# Surrogate-model predictions for materials that may not exist (not simulated directly)

ML-r²SCAN run on NaHg2BO4 (I-42m) finished: ion-clamped dielectric constant = 5.14
ML-HSE run on BaRb2RuF8 (P2/m) finished: ion-clamped dielectric constant = 2.23
ML-HSE run on Ba2CaAl2As4 (C2/m) finished: ion-clamped dielectric constant = 8.9
ML-r²SCAN run on Nd2GdY9Te18 (P1) finished: ion-clamped dielectric constant = 8.6